Surrogate-model predictions

## C(0001) (graphite type) covered by K(110)
surrogate r²SCAN+rVV10 results
remark: this method failed its lab check
interfacial work of separation: 0.49 J m⁻²

## I-4 Zr3Te(100) on Fd-3m YNi2(100)
surrogate r²SCAN+rVV10 results
interfacial work of separation: 3.03 J m⁻²

## Pna21 BeSiN2(010) on R-3m MgCN2(01-12)
surrogate r²SCAN+rVV10 results
interfacial work of separation: 0.92 J m⁻²

## CuAl2-type Mo₂B(101) covered by Zn(0001)
surrogate r²SCAN+rVV10 results
remark: this method has passed no lab check, and failed one on pairs that react
interfacial work of separation: 3.14 J m⁻²

## Pm-3m YPt3(100) on Pm-3m YB6(111)
surrogate r²SCAN+rVV10 results
interfacial work of separation: 3.34 J m⁻²

## Ta₅Si₃(211) deposited on CoPt(100)
surrogate r²SCAN+rVV10 results
interfacial work of separation: 4.78 J m⁻²

## hexagonal NbN(101̄0) deposited on RbHoO₂(0001)
surrogate r²SCAN+rVV10 results
remark: this method failed a lab check: work of separation
interfacial work of separation: 0.58 J m⁻²

## MgAl₂O₄(100) deposited on BiOCl(001)
surrogate r²SCAN+rVV10 results
interfacial work of separation: 0.82 J m⁻²

## As₂Te₃(100) deposited on SnSe₂(0001)
surrogate r²SCAN+rVV10 results
interfacial work of separation: 0.22 J m⁻²

## Ga(010) on LaGaO3(100) (orthorhombic perovskite structure)
surrogate r²SCAN+rVV10 results
remark: this method failed a lab check: a work of adhesion's change between two substrates
interfacial work of separation: 1.24 J m⁻²

## SnSe(100) [Pnma] deposited on Zr₂N₂S(0001)
surrogate r²SCAN+rVV10 results
interfacial work of separation: 0.55 J m⁻²

## ScPt₃(100) deposited on Pd₄S(001)
surrogate r²SCAN+rVV10 results
interfacial work of separation: 3.77 J m⁻²

## Pm-3m LaCd(100) on I4/mmm TaNi2(112)
surrogate r²SCAN+rVV10 results
interfacial work of separation: 3.37 J m⁻²

## Y₄C₅(110) deposited on Rh(100)
surrogate r²SCAN+rVV10 results
interfacial work of separation: 3.71 J m⁻²

## ScRh₃(111) deposited on Ti₂GaC(0001)
surrogate r²SCAN+rVV10 results
interfacial work of separation: 5.02 J m⁻²

## Pm-3m SrHg(110) on Pnma BaH2(100)
surrogate r²SCAN+rVV10 results
remark: this method failed a lab check: work of separation
interfacial work of separation: 0.74 J m⁻²

## MnGa(001) deposited on Ta(110)
surrogate r²SCAN+rVV10 results
interfacial work of separation: 4.7 J m⁻²

## Im-3m Fe(100) on P63/mmc WSe2(0001)
surrogate r²SCAN+rVV10 results
remark: this method failed a lab check: work of separation
interfacial work of separation: 1.18 J m⁻²

## SiO₂(110) [I4̄2d] deposited on SbI₃(101̄1)
surrogate r²SCAN+rVV10 results
interfacial work of separation: 1.07 J m⁻²

## Pt₂B(0001) deposited on AgScSe₂(0001)
surrogate r²SCAN+rVV10 results
remark: this method failed a lab check: work of separation
interfacial work of separation: 1.59 J m⁻²

## NiSb₂(010) deposited on InTe(111)
surrogate r²SCAN+rVV10 results
interfacial work of separation: 0.94 J m⁻²

## F-43m AlSb(111)A on P63mc CdSe(0001)B
surrogate r²SCAN+rVV10 results
interfacial work of separation: 1.67 J m⁻²

## AgCuS(010) deposited on Bi₂O₂Se(103)
surrogate r²SCAN+rVV10 results
interfacial work of separation: 0.58 J m⁻²

## GaSb(110) deposited on NaAlF₄(010)
surrogate r²SCAN+rVV10 results
interfacial work of separation: 0.2 J m⁻²